* tetragonal Cs2SrCaSb2 (P-4m2, tetragonal), Sr vacancy: ML-DD-RSH-CAM (remark: further charges may be stable) trap level E_t − E_v (+/0) 0.70 eV
* rhombohedral SrSnF6 (R-3m, rhombohedral), F vacancy: ML-DD-RSH-CAM (remark: further charges may be stable) trap level E_t − E_v (0/-) 8.57 eV
* amorphous Zr45Sr37P18 oxide: ML-r2SCAN (remark: a learned potential made the glass) static dielectric constant 14.3
* rhombohedral SrAl2GeO6 (R-3, rhombohedral), O vacancy: ML-r2SCAN with HSE06 band edges (remark: further charges may be stable) trap level E_t − E_v (+/0) 3.40 eV
* MnOs3W8 (P4/mmm): ML-LDA bulk modulus B_0 342 GPa
* ZnBeSe2 (I-42d), (103) surface: ML-r2SCAN+rVV10 surface formation energy 0.76 J/m²
* Ti0.71In0.29O1.86 glass: ML-r2SCAN+rVV10 (remark: a learned potential made the glass) formation energy E_f -2.96 eV per atom
* Al0.9375Ga0.0625As0.6875P0.3125/In0.125Ga0.875P on GaAs(001): ML-HSE06 + spin-orbit coupling (remark: this method failed a lab check) conduction band offset ΔE_c (positive if lower in Al0.9375Ga0.0625As0.6875P0.3125) 0.14 eV
* triclinic AgCu15Si8Se16S8 (P1, triclinic), carriers: both: ML-HSE06 with spin-orbit coupling where it matters, averaged at 300 K average hole effective mass (HSE06) 1.10 m_e
* Te0.55Se0.3Ge0.15 glass: ML-r2SCAN with HSE06's shift (remark: a learned potential made the glass; this method failed a lab check) predicted optical band gap (Tauc) 0.82 eV
* monoclinic Ca2SiPAu4 (Pm, monoclinic): ML-r2SCAN ħω_p (r²SCAN) 3.54 eV
* orthorhombic BaSiN2 (Cmce, orthorhombic): ML-r2SCAN m_e* 1.09 m_e
* monoclinic AgTi2NbSe6 (C2/m, monoclinic), (401)-oriented surface: ML-r2SCAN WF 5.12 eV
* trigonal Zr4Ta9C11 (P-3m1, trigonal): ML-r2SCAN bulk modulus B_0 277 GPa
* orthorhombic CsErGeS4 (P212121, orthorhombic): ML-r2SCAN+rVV10 m_e* 1.31 m_e
* VNi2Ga/GaP(110) contact: ML-r2SCAN with HSE06 band edges (remark: this method failed a lab check) n-type SBH 1.16 eV